Surrogate-model predictions

According to ML-r2SCAN+rVV10, a Cu(001) coating on ruthenium diboride-type RuB<sub>2</sub>(210) (remark: this method has passed no lab check, and failed one on pairs that react) has an interfacial work of separation of 3.24 J m-2.
According to ML-r2SCAN+rVV10, a hexagonal Ti<sub>2</sub>GaC(0001)/orthorhombic MgSiN<sub>2</sub>(010) stack (remark: this method failed a lab check: work of separation) has an interfacial work of separation of 3.17 J m-2.
According to ML-r2SCAN+rVV10, Pm-3m PaIr3(100) on C2/c NdB3O6(10-1) (remark: this method failed a lab check: work of separation) has an interfacial work of separation of 1.48 J m-2.
At the ML-r2SCAN+rVV10 level, a cubic NaBr(110)/monoclinic Ga<sub>4</sub>GeO<sub>8</sub>(001) stack shows an interfacial work of separation of 0.35 J m-2.
According to ML-r2SCAN+rVV10, Sb(0001) on TiAl-ended Ti3AlC(111) (antiperovskite structure) (remark: this method has passed no lab check, and failed one on pairs that react) has an interfacial work of separation of 1.89 J m-2.
At the ML-r2SCAN+rVV10 level, a hexagonal Ti<sub>2</sub>InN(0001)/tetragonal Pd<sub>4</sub>Se(001) stack shows an interfacial work of separation of 5.14 J m-2.
According to ML-r2SCAN+rVV10, an orthorhombic ZrPtGe(100)/monoclinic Ga<sub>2</sub>O<sub>3</sub>(100) stack (remark: this method failed a lab check: work of separation) has an interfacial work of separation of 2.57 J m-2.
According to ML-r2SCAN+rVV10, Imm2 Cu2GeTe3(121) on P6/mmm LaZn5(0001) has an interfacial work of separation of 1.64 J m-2.
At the ML-r2SCAN+rVV10 level, a cubic TaC(100)/tetragonal ZrAl<sub>3</sub>(001) stack shows an interfacial work of separation of 2.12 J m-2.
According to ML-r2SCAN+rVV10, a hexagonal Sc<sub>5</sub>Ge<sub>3</sub>(0001)/fluorite-type PtIn<sub>2</sub>(111) stack has an interfacial work of separation of 2.73 J m-2.
At the ML-r2SCAN+rVV10 level, a cubic Fe(110)/orthorhombic PbCl<sub>2</sub>(001) stack (remark: this method failed a lab check: work of separation) shows an interfacial work of separation of 1.14 J m-2.
According to ML-r2SCAN+rVV10, a rhombohedral Y<sub>2</sub>C(0001)/B2 TbMg(110) stack has an interfacial work of separation of 1.64 J m-2.